compound & space group & method & bulk modulus K [GPa] \\
\hline
AgCuInGaS4 & I-4 & ML-r2SCAN+rVV10 & 76 \\